Approximate values: calculated results with some random noise added.

The [1 0 1] migration barrier obtained with approximate HSE06 for interstitial Pt (Pt(i)) diffusion in monoclinic ZrO2 (No. 14, monoclinic, doubly positive) is about 3.75 eV.
Applied to the Ge–vacancy pair moving on the Sn sublattice in tetragonal SnO2 (No. 136, rutile, net charge -4) (remark: r2SCAN's barrier changed by -0.31 eV from the smaller supercell to the larger, so it may not be converged in the cell's size), approximate HSE06 gives the three-dimensional migration energy as about 2.61 eV.
We report the approximate r2SCAN [1 0 0] migration barrier for As migration by the interstitial mechanism in HfZrO4 (Pc, ordered ferroelectric, charge +5) as about 2.39 eV.
In the case of interstitial Ag (Ag(i)) diffusion in cubic BN (No. 216, zinc-blende, singly positive), the three-dimensional migration energy from approximate r2SCAN is 2.1 eV.
For reference, the approximate r2SCAN [1 0 0] migration barrier for interstitial Hf (Hf(i)) diffusion in monoclinic ZrO2 (No. 14, monoclinic, doubly positive) is about 2.23 eV.
Result for the Pd–vacancy pair moving on the Ni sublattice in orthorhombic NiSi (No. 62, orthorhombic), approximate r2SCAN level, three-dimensional migration energy: 2.6 eV.
Based on approximate HSE06, the three-dimensional migration energy for Ge migration by the vacancy mechanism in C (Fd-3m, diamond-cubic, on C's site, paired with a vacancy of C, charge -2) is estimated at 8.34 eV.
The approximate r2SCAN number for the three-dimensional migration energy of Cr migration by the interstitial mechanism in BAs (F-43m, zinc-blende, charge +1, unpaired electrons: 5) is about 1.4 eV.
The entry for interstitial O (O(i)) diffusion in cubic ordered Si0.5Ge0.5 (No. 216, ordered zinc-blende, net charge 0) (remark: The final single points moved r2SCAN's barrier by -0.16 eV, so it depends on the k-points, or on which electronic state a run finds) records the approximate r2SCAN three-dimensional migration energy as about 2.0 eV.
Approximate r2SCAN puts the migration barrier in the (0 0 1) plane for the S–vacancy pair moving on the N sublattice in hexagonal TaN (No. 187, WC-type) at about 5.11 eV.
Using approximate r2SCAN, we find that the [0 0 1] migration barrier for interstitial Zr (Zr(i)) diffusion in tetragonal HfSiO4 (No. 141, zircon-type, net charge +4) is 1.51 eV.
Applied to Sn migration by the vacancy mechanism in SiC (P63mc, 4H, on Si's site, paired with a vacancy of Si, charge -2, unpaired electrons: 2), approximate r2SCAN gives the migration barrier in the (0 0 1) plane as 2.68 eV.
For a system consisting of interstitial Na (Na(i)) diffusion in cubic C (No. 227, diamond-cubic, singly positive), the approximate r2SCAN three-dimensional migration energy is about 2.14 eV.
